A fitted model's guesses for known or invented materials (not calculations):

ML-r2SCAN+rVV10 gives amorphous Ti80Hf16Si4 oxide (remark: a learned potential made the glass) a mass density ρ$_m$ of 4.8 g/cc.
ML-r2SCAN+rVV10 predicts that melt-quenched amorphous Ta$_{0.82}$Zr$_{0.11}$Si$_{0.07}$O$_x$ (remark: a learned potential made the glass) has a mass density ρ$_m$ of 7.0 g/cc.
ML-r2SCAN+rVV10 predicts that melt-quenched amorphous Se$_{0.67}$Te$_{0.17}$In$_{0.16}$ (remark: a learned potential made the glass) has a mass density ρ$_m$ of 5.1 g/cc.
ML-r2SCAN+rVV10 gives melt-quenched amorphous Bi$_{0.54}$Nb$_{0.46}$O$_{1.96}$ (remark: a learned potential made the glass) a mass density ρ$_m$ of 6.7 g/cc.
ML-r2SCAN+rVV10 predicts that amorphous Y48Al31Si13Cu8 oxide (remark: a learned potential made the glass) has a mass density ρ$_m$ of 4.3 g/cc.
ML-r2SCAN+rVV10 predicts that amorphous Nb94Ge6 oxide (remark: a learned potential made the glass) has a mass density ρ$_m$ of 4.1 g/cc.
ML-r2SCAN+rVV10 gives melt-quenched amorphous In$_{0.69}$Sn$_{0.2}$Si$_{0.06}$Ge$_{0.05}$O$_{1.66}$ (remark: a learned potential made the glass) a mass density ρ$_m$ of 6.5 g/cc.
ML-r2SCAN+rVV10 gives melt-quenched amorphous S$_{0.39}$Sb$_{0.36}$Ge$_{0.25}$ (remark: a learned potential made the glass) a mass density ρ$_m$ of 4.5 g/cc.